Predictions of a model fitted to DFT for known or invented materials.

Nb2Mo4O17 (P-1)
functional: ML-r2SCAN+U and HSE06
electronic permittivity: 4.80

CdBeSe2 (I-42d), Li dopant on a Cd site
functional: ML-DD-RSH-CAM
remark: further charges may be stable
transition level above valence band (0/-1): 0.33 eV

YAg contact to AlGaN2(0001)
functional: ML-r2SCAN with HSE06 band edges
remark: this method failed a lab check
electron barrier: 1.41 eV

CaS2F10 (C2/c)
functional: ML-r2SCAN+rVV10
hole mass: 9.6 m_e

ZrCrRe2Tc2O16 (Cmmm)
functional: ML-r2SCAN+rVV10
formation energy: -1.99 eV/atom

Fe2Zn (P-3m1), (10-11) slab
functional: ML-r2SCAN+rVV10
work function: 4.17 eV

Co(0001) coating on Zr-ended orthorhombic perovskite-structured SrZrO3(101)
functional: ML-r2SCAN+rVV10
remark: this method failed a lab check
work of separation: 1.51 J/m²

P42/mnm ZnF2(100) on I-42d CuGaSe2(101)
functional: ML-r2SCAN+rVV10 with HSE06 band edges
valence offset (film less substrate): -4.38 eV

Ca2MnF6 (I4/mmm)
functional: ML-r2SCAN+U
formation energy: -3.77 eV/atom

Ni2TiO4 (Fd-3m)
functional: ML-r2SCAN+U
remark: without LO-TO splitting
highest zone-center phonon: 768 cm-1

Sr6Nb2Co4Se9O9 (P21/m)
functional: ML-r2SCAN+U
hole mass: 1.98 m_e

SrCaZnIn (F-43m), (100) surface
functional: ML-r2SCAN
surface energy: 0.76 J/m2

SrTiO3/Sr0.5Ca0.5HfO3 on KTaO3(001)
functional: an ML model of a dielectric-dependent hybrid with spin–orbit coupling
remark: this method failed a lab check
hole barrier from the first layer into the second: 0.79 eV

amorphous Ga10Sn4Se86
functional: ML-HSE06
remark: a learned potential made the glass
estimated gap without tail states: 1.86 eV

LaB3O6 (R3), (10-11) slab
functional: ML-r2SCAN
ionization potential: 6.90 eV

amorphous Si36Hf36W28 oxide
functional: ML-r2SCAN
remark: a learned potential made the glass
static dielectric constant: 8.5

SrTaTeO6 (P-31c)
functional: ML-r2SCAN
resistivity at 300 K: 100 μΩ cm

Sr3Zn (Pnma), (010) slab
functional: ML-r2SCAN
work function: 2.54 eV

SiC (R3m), Ta dopant on a C site
functional: ML-r2SCAN with HSE06 band edges
remark: further charges may be stable
transition level above valence band (+1/0): 2.13 eV

amorphous Sb39Ge16Se45
functional: ML-r2SCAN+rVV10
remark: a learned potential made the glass
density: 5.25 g/cm³

Mn2Co4Si (R-3m), (10-11) slab
functional: ML-r2SCAN
work function: 3.98 eV

Sr2AgSb (Amm2)
functional: ML-r2SCAN+rVV10
shear modulus: 23.1 GPa

aluminum boron magnesium zirconium oxynitride glass (B/(Al+B+Mg+Zr) = 0.31, Mg/(Al+B+Mg+Zr) = 0.13, Zr/(Al+B+Mg+Zr) = 0.09, N/(N+O) = 0.06)
functional: ML-r2SCAN+rVV10
remark: a learned potential made the glass
formation energy: -2.91 eV/atom

Ag16Cd7SnSi8S32 (Cm), Sn-site vacancy
functional: ML-r2SCAN+rVV10 with HSE06 band edges
remark: further charges may be stable
transition level above valence band (0/-1): 0.42 eV